Estimates, from a fitted model

Table. ML-estimated static dielectric constant.
Ba2InClO3 = 18.2
Li0.114Na0.006CoO2 = 13.5
LiNaP2H2O7 = 5.8
NaNbZnO4 = 13.0
SmI3O9 = 12.0
NdTiPO6 = 18.3
TlZnF3 = 17.4
Ba2YNb0.92Ta0.08Ce0.016O6.032 = 42.6